Machine-learning estimates, not calculations

crystal & symmetry & system & theory & remark & result \\
\hline
bixbyite O3Y2 & - & Y antisite on the O site paired with a vanadium interstitial defect & ML-HSE & shallow levels aren't counted & (+2/+4) thermodynamic transition level above the valence band edge 2.83 eV \\
zinc-blende InP & - & P antisite on the In site paired with a Ni interstitial defect (P_In–Ni_i) & ML-HSE & shallow levels aren't counted & (0/+1) thermodynamic transition level above the valence band edge 0.86 eV \\
α-quartz O2Si & No. 154 & Re incorporated on the Si sublattice paired with an O interstitial (Re_Si–O_i) & ML-estimated HSE & shallow levels aren't counted & (-1/0) thermodynamic transition level above the valence band edge 4.33 eV \\
diamond-cubic Ge & - & Mg substitutional paired with a C interstitial defect (Mg_Ge–C_i) & ML-predicted HSE & shallow levels aren't counted & (-2/-1) thermodynamic transition level above the valence band edge 0.75 eV \\